Estimated by a model fitted to DFT

## film of rhombohedral RbLaO2 (0001) on rhombohedral CdCl2 (0001)
ML-predicted r2SCAN+rVV10 results
ideal work of separation: 0.2 J m-2

## I4/mmm NbGa3(001) on P63/mmc Nd(0001)
ML-predicted r2SCAN+rVV10 results
ideal work of separation: 2.71 J m-2

## film of SiO2 (101) [I-42d] on cubic BP (110)
ML-predicted r2SCAN+rVV10 results
ideal work of separation: 1.9 J m-2

## film of tetragonal Pt2Si (101) on face-centered cubic Ag (110)
ML-predicted r2SCAN+rVV10 results
ideal work of separation: 2.14 J m-2

## film of L12-ordered CuAu3 (111) on orthorhombic Bi2MoO6 (120)
ML-predicted r2SCAN+rVV10 results
remark: this method failed a lab check: work of separation
ideal work of separation: 0.82 J m-2

## film of cubic NbO (100) on cubic LaS (100)
ML-predicted r2SCAN+rVV10 results
ideal work of separation: 2.2 J m-2

## film of orthorhombic IrGe (001) on tetragonal AgAlSe2 (103)
ML-predicted r2SCAN+rVV10 results
remark: this method failed a lab check: work of separation
ideal work of separation: 1.6 J m-2

## film of face-centered cubic Pd (110) on tetragonal Y2BiO2 (001)
ML-predicted r2SCAN+rVV10 results
ideal work of separation: 3.7 J m-2